# Output of a DFT surrogate for materials that may not exist (not calculations)

ML-r2SCAN+rVV10 with HSE06 band edges run on Cd(0001)/1L-MoSSe (S side down) junction (remark: this method failed a lab check) finished: n-type SBH = 0.17 eV
ML-r2SCAN+rVV10 with HSE06 band edges run on CuZn(110)/1L-BiOCl junction (remark: this method failed a lab check) finished: n-type SBH = -0.12 eV
ML-r2SCAN+rVV10 with HSE06 band edges run on Cd(10-10)/1L-ZrSe2 junction (remark: this method failed a lab check) finished: n-type SBH = 0.23 eV
ML-r2SCAN+rVV10 with HSE06 band edges run on Al(110)/1L-MoSSe (Se side down) junction (remark: this method failed a lab check) finished: n-type SBH = 0.59 eV
ML-r2SCAN+rVV10 with HSE06 band edges run on Sb(01-12)/1L-WSSe (S side down) junction (remark: this method failed a lab check) finished: n-type SBH = 0.38 eV
ML-r2SCAN+rVV10 with HSE06 band edges run on ZrSiS/1L-Sb2Te3 junction (remark: this method failed a lab check) finished: n-type SBH = 0.22 eV
ML-r2SCAN+rVV10 with HSE06 band edges run on AuIn2(111)/1L-MoS2 junction (remark: this method failed a lab check) finished: n-type SBH = 0.42 eV
ML-r2SCAN+rVV10 with HSE06 band edges run on ZrTe2/1L-PtSe2 junction (remark: this method failed a lab check) finished: n-type SBH = 0.90 eV